Machine-learning estimates, not calculations

We ran ML-r²SCAN+rVV10 on Pnma PdGe(101) grown on P2₁3 PdGa(100) and found that its work of separation (WoS) is 2.14 J/m^2.
When Cmc2₁ WP₂(111) grown on R3̄m RbErS₂(101̄4) is calculated with ML-r²SCAN+rVV10 (remark: this method failed a lab check: work of separation), the work of separation (WoS) is 0.98 J/m^2.
We ran ML-r²SCAN+rVV10 on Pm-3m MgAg(110) on F-43m ZnSe(110) (remark: this method failed a lab check: work of separation) and found that its work of separation (WoS) is 0.94 J/m^2.
We ran ML-r²SCAN+rVV10 on R3̄m B₁₃C₂(0001) grown on R3̄m RbTmO₂(0001) (remark: this method failed a lab check: work of separation) and found that its work of separation (WoS) is 0.56 J/m^2.
We ran ML-r²SCAN+rVV10 on Fm-3m TaN(100) on I-42m Cu2HgGeS4(103) (remark: this method failed a lab check: work of separation) and found that its work of separation (WoS) is 1.58 J/m^2.
When P4₂/mnm RuO₂(110) grown on Pm3̄m LaCd(100) is calculated with ML-r²SCAN+rVV10, the work of separation (WoS) is 5.04 J/m^2.
We ran ML-r²SCAN+rVV10 on P6₃/mmc Ti₂AlN(0001) grown on P6/mmm TiB₂(0001) and found that its work of separation (WoS) is 8.42 J/m^2.
When Ibam Ti₆Ge₅(110) grown on Fd3̄m YIr₂(111) is calculated with ML-r²SCAN+rVV10, the work of separation (WoS) is 4.28 J/m^2.
We ran ML-r²SCAN+rVV10 on Fm3̄m LaMg₃(111) grown on Im3̄m Li(110) and found that its work of separation (WoS) is 1.21 J/m^2.
We ran ML-r²SCAN+rVV10 on P4₂/mnm RuO₂(110) grown on Im3̄m V(100) and found that its work of separation (WoS) is 6.13 J/m^2.
We ran ML-r²SCAN+rVV10 on P4̄3m Cu₃VS₄(100) grown on P4/nmm SnO(001) and found that its work of separation (WoS) is 0.73 J/m^2.
We ran ML-r²SCAN+rVV10 on Fm3̄m LaSe(100) grown on P6₃/mmc Ti₃SiC₂(101̄2) and found that its work of separation (WoS) is 1.58 J/m^2.
When P-6m2 NbN(10-12) on C2/m BaBiO3(111) is calculated with ML-r²SCAN+rVV10 (remark: this method failed a lab check: work of separation), the work of separation (WoS) is 4.18 J/m^2.
We ran ML-r²SCAN+rVV10 on Pnma ZrGe(001) grown on P6₃/mcm Zr₅Si₃(0001) and found that its work of separation (WoS) is 3.18 J/m^2.
When P6₃/mmc Zn(0001) grown on Pmn2₁ Ag₃PS₄(100) is calculated with ML-r²SCAN+rVV10 (remark: this method failed a lab check: work of separation), the work of separation (WoS) is 0.73 J/m^2.
When Pm3̄m ScPt₃(111) grown on P6₃/mmc Cr₂AlC(0001) is calculated with ML-r²SCAN+rVV10, the work of separation (WoS) is 5.17 J/m^2.